Rough figures, taken from calculations and perturbed at random.

In the approximate DFT (r2SCAN) description of migration of the helium interstitial in zircon-type HfSiO₄ (q=0), the migration barrier (along [0 0 1]) is about 0.2 eV.
Note on diffusion of zinc-site aluminum via zinc vacancies in zinc-blende ZnS (q=-1): migration barrier (in all three dimensions) with approximate hybrid DFT (HSE06) is about 1.51 eV.
The approximate DFT (r2SCAN) migration barrier (in all three dimensions) for diffusion of phosphorus-site sulfur via phosphorus vacancies in zinc-blende GaP (q=-2) is 2.38 eV.
The migration barrier (along [1 0 0]) that approximate hybrid DFT (HSE06) assigns to migration of the germanium interstitial in ordered ferroelectric HfZrO₄ (q=+4) is 2.65 eV.
Applied to migration of the carbon interstitial in monoclinic HfO₂ (q=-2), approximate DFT (r2SCAN) gives the migration barrier (within the (1 0 0) plane) as 1.83 eV.
If you need the migration barrier (along [0 0 1]) for migration of the aluminum interstitial in zircon-type HfSiO₄ (q=+3), approximate DFT (r2SCAN) gives about 0.60 eV.
Note on Sn migration by the vacancy mechanism in TaN (P-6m2, WC-type, on Ta's site, paired with a vacancy of Ta): migration barrier (at least along [0 0 1]) with approximate DFT (r2SCAN) is about 4.5 eV.
Entry for migration of the fluorine interstitial in orthorhombic Si₂N₂O (q=-1): approximate hybrid DFT (HSE06) migration barrier (along [0 0 1]) = 1.17 eV.
Approximate DFT (r2SCAN) | migration of the tantalum interstitial in rutile GeO₂ (q=+3) | migration barrier (along [0 0 1]) | about 2.65 eV
Note on diffusion of oxygen-site chlorine via oxygen vacancies in bixbyite In₂O₃ (q=+3): migration barrier (in all three dimensions) with approximate hybrid DFT (HSE06) is 1.76 eV.
For migration of the ruthenium interstitial in polar orthorhombic HfO₂ (q=+1, unpaired electrons: 1), the migration barrier (along [0 0 1]) at the approximate DFT (r2SCAN) level of theory is about 2.33 eV.
What does approximate hybrid DFT (HSE06) give for the migration barrier (in all three dimensions) of migration of the manganese interstitial in zinc-blende GaP (q=0, unpaired electrons: 3)? 1.3 eV.
For reference, the approximate hybrid DFT (HSE06) migration barrier (in all three dimensions) for diffusion of aluminum-site iron via aluminum vacancies in corundum Al₂O₃ (q=-3, unpaired electrons: 5) (remark: 1 of the search's elastic bands or relaxations gave no result, which could hide a lower path) is about 2.57 eV.
Using approximate DFT (r2SCAN), we find that the migration barrier (in all three dimensions) for Fe migration by the interstitial mechanism in AlAs (F-43m, zinc-blende, charge +1, unpaired electrons: 3) is 0.88 eV.
